OsO<sub>2</sub> on top of Ge(111) was studied in ML-r²SCAN with HSE06 band edges (remark: this method failed a lab check), where its Schottky barrier to the valence band equals 0.2 eV. Within ML-r²SCAN with HSE06 band edges, YRh5 on Si(001) (remark: this method failed a lab check) is found to have a Schottky barrier to the valence band of 0.6 eV. Within ML-r²SCAN with HSE06 band edges, GdB<sub>6</sub> on top of Si(110) (remark: this method failed a lab check; 4f levels left out) is found to have a Schottky barrier to the valence band of 0.6 eV. Within ML-r²SCAN with HSE06 band edges, PtSn2 on ZnO(000-1) (remark: this method failed a lab check) is found to have a Schottky barrier to the valence band of 2.1 eV. Within ML-r²SCAN with HSE06 band edges, BePd on ZnO(0001) (remark: this method failed a lab check) is found to have a Schottky barrier to the valence band of 3.0 eV. Pb on In2AsP(001) was studied in ML-r²SCAN with HSE06 band edges (remark: this method failed a lab check), where its Schottky barrier to the valence band equals 0.7 eV. Ti<sub>3</sub>Au on top of β-Ga<sub>2</sub>O<sub>3</sub>(100) was studied in ML-r²SCAN with HSE06 band edges (remark: this method failed a lab check), where its Schottky barrier to the valence band equals 4.2 eV. Ir on top of 4H-SiC(000-1) was studied in ML-r²SCAN with HSE06 band edges (remark: this method failed a lab check), where its Schottky barrier to the valence band equals 2.1 eV. Within ML-r²SCAN with HSE06 band edges, Ir<sub>2</sub>Pt on top of diamond(001) (remark: this method failed a lab check) is found to have a Schottky barrier to the valence band of 0.9 eV. Within ML-r²SCAN with HSE06 band edges, TaPt<sub>2</sub> on top of AlAs(001) (remark: this method failed a lab check) is found to have a Schottky barrier to the valence band of 1.1 eV. Within ML-r²SCAN with HSE06 band edges, HfNi2Ga on Si(111), with segregated Te (remark: this method failed a lab check) is found to have a Schottky barrier to the valence band of 0.8 eV. Within ML-r²SCAN with HSE06 band edges, Mg<sub>2</sub>Au on top of AlN(000-1) (remark: this method failed a lab check) is found to have a Schottky barrier to the valence band of 3.4 eV. ScZn<sub>12</sub> on top of InP(001) was studied in ML-r²SCAN with HSE06 band edges (remark: this method failed a lab check), where its Schottky barrier to the valence band equals 1.2 eV. Within ML-r²SCAN with HSE06 band edges, Pd<sub>3</sub>B on top of c-BN(001) (remark: this method failed a lab check) is found to have a Schottky barrier to the valence band of 2.7 eV. NbS on F-terminated diamond(110) was studied in ML-r²SCAN with HSE06 band edges (remark: this method failed a lab check), where its Schottky barrier to the valence band equals 4.4 eV. Within ML-r²SCAN with HSE06 band edges, AuGa on top of H-terminated diamond(001) (remark: this method failed a lab check) is found to have a Schottky barrier to the valence band of 0.3 eV.